1. orthorhombic K₁₀Pa₅Tl₅S₁₂O₈ (P2₁2₁2₁, orthorhombic), (103) surface plane, from the bulk band edges: ML-DFT-r2SCAN valence band maximum below the vacuum level 4.16 eV
2. rhombohedral Nb₆Be₂BC₆ (R-3m, rhombohedral): ML-DFT-r2SCAN room-temperature resistivity 32.0 μΩ-cm
3. monoclinic Y₃MgTiMnH₉ (C2, monoclinic): ML-r2SCAN+rVV10 predicted bandgap energy 0.16 eV
4. ScSe(100)/RbN₃(001): ML-r2SCAN+rVV10 with HSE06 band edges (remark: this method failed a lab check) Schottky barrier Φn 1.43 eV
5. orthorhombic CuSnTe₄O₁₀ (C222₁, orthorhombic): ML-r2SCAN+U and HSE06 ε(0) 16.1
6. monoclinic Zr₅Ge₂Ir₂ (Cm, monoclinic): ML-DFT-r2SCAN E_form -0.86 eV atom⁻¹
7. Ce2Rh3Si (Cmm2), (310) surface: ML-DFT-r2SCAN surface formation energy 1.32 J/m^2
8. monoclinic Y₃IrGa₃ (C2/m, monoclinic): ML-DFT-r2SCAN G-modulus 45.1 GPa
9. amorphous Y61B26Ga13: ML-DFT-r2SCAN (remark: a learned potential made the glass) formation energy -0.21 eV atom⁻¹
10. HgLa2S4 (Pmc21): ML-DFT-r2SCAN G-modulus 26.9 GPa
11. a-SiO₂/a-HfO₂ heterostructure with a ternary oxide interlayer of 50 cation% Eu and 50 cation% Ho: ML-DFT-r2SCAN (remark: a learned potential made the glass; this method failed a lab check; the HfO2 is largely crystalline) threshold voltage shift -0.395 V
12. Cu2GaAlTe4 (I-42m), Te vacancy, in the growth that favours it most: ML-r2SCAN+rVV10 with HSE06 band edges (remark: further charges may be stable) defect formation energy at mid-gap 2.53 eV
13. hexagonal La₃Ti₂As₃ (P6₃/mcm, hexagonal), (10-12) surface plane: ML-DFT-PBEsol vacuum work function 3.04 eV
14. amorphous Si–B–Hf–Al–O (25.3 at.% Si, 6.9 at.% B, 1.4 at.% Hf, 1 at.% Al and 65.3 at.% O): ML-r2SCAN+rVV10 (remark: a learned potential made the glass) E-modulus 57 GPa
15. β-In0.5Ga1.5O3/β-Al0.75Ga1.25O3 on β-Ga2O3(−201): an ML model of a dielectric-dependent hybrid + SOC (remark: this method failed a lab check) conduction band discontinuity ΔEc (positive if higher in β-Al₀.₇₅Ga₁.₂₅O₃) 0.76 eV
16. amorphous Al–La–O–N (25.8 at.% Al, 17.2 at.% La, 42.2 at.% O and 14.8 at.% N): ML-r2SCAN with HSE06's shift (remark: a learned potential made the glass; this method failed a lab check) predicted optical band gap (Tauc) 4.07 eV
17. monoclinic La₃In₅S₁₂ (P2₁/m, monoclinic): ML-DFT-HSE06 ε(0) 20.2
18. monoclinic Cu₂InSbO₆ (C2/c, monoclinic): ML-DFT-r2SCAN effective mass (holes) 6.6 m0
19. ZnSe(110)/AlSb(110): ML-r2SCAN+rVV10 (remark: this method failed a lab check) W_sep 0.68 J/m^2
20. TaB₂(0001)/monoclinic MoO₂(10-1), coincidence cell 2: ML-r2SCAN+rVV10 (remark: this method failed a lab check) W_sep 3.76 J/m^2
21. cubic GeTe(110)/NiSi(001): ML-r2SCAN+rVV10 (remark: this method failed a lab check) W_sep 1.54 J/m^2
22. Ag₂F(10-10)/BaO(100): ML-r2SCAN+rVV10 with HSE06 band edges (remark: this method failed a lab check) Schottky barrier Φn 2.08 eV
23. Si/Si₀.₉₆₈₇₅Ge₀.₀₃₁₂₅ heterostructure on a (110) Si₀.₇₅Ge₀.₂₅ substrate: ML-HSE06 + SOC (remark: this method failed a lab check) conduction band discontinuity ΔEc (positive if higher in Si₀.₉₆₈₇₅Ge₀.₀₃₁₂₅) 0.01 eV
24. orthorhombic Sc₄Ga₃Ge (Imm2, orthorhombic), (010) surface plane: ML-DFT-r2SCAN surface formation energy 1.02 J/m^2
25. orthorhombic Sr₂BaTe₃ (Immm, orthorhombic): ML-r2SCAN and r2SCAN+rVV10 clamped-ion dielectric permittivity ε(∞) 5.36
26. trigonal MgBeSe₂ (P3m1, trigonal), Rh atom occupying a Be lattice site (RhBe), under the most favorable growth conditions for the defect: ML-r2SCAN+rVV10 with HSE06 band edges (remark: further charges may be stable) defect formation energy at mid-gap 1.17 eV
27. Cs2B2S7 (C2/c), C on S's site: an ML model of the study of a defect (r2SCAN+rVV10, against HSE06's band edges) (remark: further charges may be stable) ΔHf of the defect at EF = E_VBM + Eg/2 in its most favorable growth limit 3.67 eV
28. amorphous Si–Mg–O–N (23.1 at.% Si, 17.4 at.% Mg, 51.1 at.% O and 8.3 at.% N): ML-r2SCAN+rVV10 (remark: a learned potential made the glass) mass density (ρ) 2.77 g/cm3
29. orthorhombic Sr₆Zr₄Mn₂Ag₃Pd₃N₉ (Cmmm, orthorhombic): ML-DFT-HSE06 predicted bandgap energy 0.00 eV
30. AlAs0.125Sb0.875/AlAs0.5Sb0.5 on InP(001): ML-HSE06 + SOC (remark: this method failed a lab check) conduction band discontinuity ΔEc (positive if higher in AlAs₀.₅Sb₀.₅) -0.02 eV
31. amorphous AlAsTeSe (atomic ratio Al:As:Te:Se = 20:18:12:50): an ML model of a learned potential mass density (ρ) 4.25 g/cm3
32. rhombohedral Ta₆Ge₃N (R3, rhombohedral), (10-14) surface plane: ML-r2SCAN+rVV10 surface formation energy 2.44 J/m^2